Machine-learning estimates, not calculations

Crystal & Symmetry & Case & Theory & Remark & Result \\
\hline
LiTaO3 & R3c & iodine hopping via vacancies, rhombohedral, on O's site, paired with a vacancy of O, charge +3 & ML-r2SCAN & - & activation energy for migration 2.59 eV \\
hexagonal GaN & - & first-neighbour pair formed by the B_Ga substitutional defect and Lu at a site normally held by Ga & surrogate HSE06 & - & fixed-charge binding energy for B_Ga(+1) + Lu_Ga(0) → B_Ga–Lu_Ga(+1) 0.56 eV \\
4H-SiC & P63mc & 1NN complex of B on the Si sublattice with interstitial N & estimated HSE06 & shallow levels aren't counted & ε(-1/-2) measured down from the conduction band edge 0.31 eV \\
ZnSe & F-43m & interstitial Zr diffusion, zinc-blende, charge +1 & ML-estimated HSE06 & - & activation energy for migration 1.52 eV \\
wurtzite AlN & P63mc & C_Al substitution next to Nb substituting for Al & estimated HSE06 & shallow levels aren't counted & E(-2/-3) − E_VBM 5.04 eV \\
CaF2 & Fm-3m & Ga on Ca's site next to Hf on Ca's site & ML-predicted HSE06 & - & energy released by the reaction Ga_Ca(+1) + Hf_Ca(+2) → Ga_Ca–Hf_Ca(+3) -0.33 eV \\
wurtzite BeO & - & interstitial As atoms in charge state -1 & ML-predicted HSE06 & - & hopping barrier for long-range diffusion 1.34 eV \\
beta-Ga2O3 & - & silver at a gallium site paired with indium substituting for gallium & ML-estimated HSE06 & - & binding energy with pair and constituents neutral 0.03 eV \\
Si2N2O & Cmc21 & S on N's site next to interstitial Cl & ML-predicted HSE06 & - & binding energy of the complex formed via S_N(-1) + Cl_i(-1) → S_N–Cl_i(-2) 0.6 eV \\
polar orthorhombic HfO2 & - & K substituting for Hf next to Zr replacing a Hf atom & ML-estimated HSE06 & - & binding energy of the complex formed via K_Hf(+2) + Zr_Hf(0) → K_Hf–Zr_Hf(+2) -0.03 eV \\
silicon & - & Pt-on-Si substitution in the first coordination shell of one Ni atom in an interstitial position & surrogate HSE06 & - & complex binding energy for total charge -1 0.55 eV \\
bixbyite In2O3 & - & nearest-neighbor pair of a Te atom occupying an O site and substitutional Li on the In sublattice & ML-estimated HSE06 & shallow levels aren't counted & transition level for +2/0 relative to the VBM 1.77 eV \\
β-Si3N4 & - & complex of sulfur in place of one nitrogen atom and substitutional tantalum on the silicon sublattice & ML-estimated HSE06 & - & fixed-charge binding energy (q = +1) 0.58 eV \\
diamond (C) & - & silver on the carbon site paired with an extra, interstitial manganese atom & estimated HSE06 & shallow levels aren't counted & thermodynamic +1/0 level above the valence band 1.86 eV \\
hafnon (HfSiO4) & - & Mo-on-Hf substitution and Ge at a site normally held by Si on neighbouring sites & surrogate HSE06 & - & binding energy of the -3 complex -0.18 eV \\
α-quartz SiO2 & - & Sn replacing a Si atom beside Ga substituting for Si & surrogate HSE06 & - & binding energy associated with Ga_Si(-1) + Sn_Si(-1) → Ga_Si–Sn_Si(-2) -1.11 eV \\
Sc2O3 & - & As substituting O and migrating via a O vacancy, q = +1, bixbyite & ML-estimated r2SCAN & - & hopping barrier for long-range diffusion 2.24 eV \\
monoclinic ZrO2 & - & C_i-Li_i pair & estimated HSE06 & shallow levels aren't counted & position of the +2/+1 level above the VBM 2.79 eV \\
InGaZnO4 & P2/m & first-neighbour pair formed by a single Re atom replacing Zn and the Sr_Ga substitutional defect, an ordered alloy & surrogate HSE06 & - & binding energy evaluated at mid-gap 0.99 eV \\
Hf0.5Zr0.5O2 in hafnia's polar orthorhombic form, with Hf and Zr in alternate (001) planes & - & complex of substitutional Ga on the Hf sublattice and an extra, interstitial F atom & surrogate HSE06 & shallow levels aren't counted & transition level above valence band (0/-2) 1.58 eV \\
BN & F-43m & Be interstitial with charge +2, zinc-blende & ML-estimated HSE06 & - & kinetic barrier to long-range diffusion 1.23 eV \\
sphalerite (ZnS) & - & 1NN complex of Ba substituting for Zn with substitutional Zr on the Zn site & surrogate HSE06 & - & binding energy (positive if they attract) (Ba_Zn(0) + Zr_Zn(0) → Ba_Zn–Zr_Zn(0)) 0.15 eV \\
B4 ZnO & - & La on Zn's site next to S on O's site & surrogate HSE06 & - & complex binding energy for total charge +1 -0.16 eV \\
2H-WSe2 & - & Sn_W-V_Se complex & surrogate HSE06 & - & binding energy of the complex formed via Sn_W(-1) + v_Se(0) → Sn_W–v_Se(-1) 0.73 eV \\